Learned estimates of DFT results (not simulated directly).

When Bi2CdPtO6 (P21/c) is calculated with ML-r²SCAN, the electronic permittivity is 7.23. We ran ML-HSE06 on Be3Lu4O9 (R32, #155) and found that its electronic permittivity is 3.33. When HgZnSiO4 (Pnma, #62) is calculated with ML-r²SCAN, the electronic permittivity by r2SCAN is 3.84. We ran ML-HSE06 on Mg3Co3(AsO4)4 (P-1, #2) and found that its electronic permittivity is 3.15. We ran ML-r²SCAN on Mg3TiSe5 (P-4m2, #115) and found that its electronic permittivity by r2SCAN is 5.62. When Sb(InO3)(TeO3) (P3) is calculated with ML-r²SCAN, the electronic permittivity by r2SCAN is 4.36. We ran ML-r²SCAN on GeBi2Br2 (P-3m1, #164) and found that its electronic permittivity by r2SCAN is 11.7. We ran ML-r²SCAN on K3Ca2USe6 (C2/m) and found that its electronic permittivity by r2SCAN is 4.84. We ran ML-HSE06 on Ge2MoO7 (Amm2, #38) and found that its electronic permittivity is 3.19. We ran ML-r²SCAN on C16H13BrN2O4S (P-1) and found that its electronic permittivity is 3.07. We ran ML-HSE06 on SrBi6Nb4Te20 (P-1, #2) and found that its electronic permittivity is 17.4. When AlGaHgTe4 (C2/c, #15) is calculated with ML-r2SCAN and r2SCAN+rVV10, the electronic permittivity is 9.1. We ran ML-HSE06 on Y2HfO5 (Pnma) and found that its electronic permittivity is 3.92. We ran ML-r2SCANh on BeZnSi2Sb4 (I-4, #82) and found that its electronic permittivity is 12.1. We ran ML-HSE06 on Ca4Sc3CrF24 (R-3, #148) and found that its electronic permittivity is 2.44. When BGaAs2 (P-4m2) is calculated with ML-HSEsol, the electronic permittivity is 10.5. We ran ML-HSE06 on Rb3Ti(CO3)(PO4) (P2_1/m, #11) and found that its electronic permittivity is 2.56. We ran ML-HSE06 on CoPS3 (cobalt phosphorus trisulfide) (C2/m, #12) and found that its electronic permittivity is 6.27. When TlLuO2 (Fd-3m) is calculated with ML-HSE06, the electronic permittivity is 5.54. When Sr2LaSbO6 (Pc, #7) is calculated with ML-r²SCAN, the electronic permittivity is 3.78. We ran ML-HSE06 on BaZn2O3 (Immm, #71) and found that its electronic permittivity is 4.08. We ran ML-HSEsol on AlZn2Cu5Si2S10 (C2, #5) and found that its electronic permittivity is 5.98. When As (arsenic) (Pnna, #52) is calculated with ML-HSE06, the electronic permittivity is 10.3. We ran ML-HSE06 on BaMn4O8 (P1) and found that its electronic permittivity is 4.66. When Ca2YbCrO6 (I-4m2) is calculated with ML-PBEsol+U, the electronic permittivity is 5.48. When Sb2Si3O9 (P63/m) is calculated with ML-r²SCAN, the electronic permittivity by r2SCAN is 3.18. When CePd7O16 (Fm-3m, #225) is calculated with ML-r²SCAN, the electronic permittivity by r2SCAN is 10.0. We ran ML-r²SCAN on Ag3VSe4 (P-43m, #215) and found that its electronic permittivity by r2SCAN is 6.01. When Be3Zn20Hg2Te15Se10 (P-1) is calculated with ML-r2SCAN and r2SCAN+rVV10, the electronic permittivity is 7.60. We ran ML-HSE06, on the structure from r2SCAN on Hg2Mo2O7 (P2/c) and found that its electronic permittivity is 4.85. When Rb2PbIn2O6 (C2/m, #12) is calculated with ML-HSE06, the electronic permittivity is 3.47. When BaSrO2 (Pnma, #62) is calculated with ML-HSE06, the electronic permittivity is 3.58.